Formula  Space group  Case  Theory  Remark  Result
rhombohedral Pd3Sc2Sn2  R3m  -  ML-DFT-r2SCAN  -  ε2^inter(1.5 eV) 16.5
Ca5In2N4  Cmcm  -  ML-DFT-r2SCAN  -  ε2^inter(5 eV) 4.96
AgBSe2  P-4m2  -  ML-r²SCAN+rVV10  -  electron DOS effective mass 0.34 m0
tetragonal Ca4Mg4Sc  I4/mmm  -  ML-DFT-r2SCAN  -  Young modulus 38.7 GPa
rhombohedral As3PTe4Y8  R-3m  -  ML-r²SCAN+rVV10  -  ε2 at 633 nm 5.6
orthorhombic CeCu7Ni5  Imm2  -  ML-DFT-r2SCAN  -  ε2 at 633 nm 21.4
P63/mmc WB2(0001) on P63mc GaN(10-10), fit 3  -  -  ML-r²SCAN+rVV10 with HSE06 band edges  this method failed a lab check  p-type Schottky barrier 2.20 eV
hexagonal Al12S3Te10Zn  P63mc  -  ML-DFT-r2SCAN  -  maximum longitudinal piezoelectric strain coefficient 1.6 pC/N
tetragonal AgCa3CoIn4Mg6Sr5  I-4  -  ML-DFT-r2SCAN  -  reflectivity at 550 nm 61.5 %
Ca3(TeO3)2F2  C2  -  ML-r²SCAN shifted to the HSE06 gap  -  direct absorption edge (α = 1 μm⁻¹) 5.09 eV
orthorhombic AlH4Rb  Pnma  -  ML-r²SCAN + SOC  -  SOC-corrected r2SCAN band gap 5.71 eV
rhombohedral calcium carbodiimide  R-3m  interstitial N, under the most favorable growth conditions for the defect  ML-r²SCAN with HSE06 band edges  further charges may be stable  formation energy (charge 0, Fermi level at VBM) 5.02 eV